# Surrogate-model predictions for possibly hypothetical materials

ML-r2SCAN run on AuYGa4 (space group F-43m, #216) finished: resistivity times mean free path = 16.8 ×10⁻¹⁶ Ω m²
ML-r2SCAN+rVV10 and r2SCAN run on CsKS (space group P4/nmm, #129) finished: electron polaron mass = 0.65 m_e
ML-r2SCAN+U run on Sr6ScCr2Fe5SbO23 (space group Cm, #8) finished: mean phonon frequency = 328 cm-1
ML-r2SCAN run on Rb3In3(PO4)4 (space group C2/c, #15) finished: distance to the next conduction band = 1.05 eV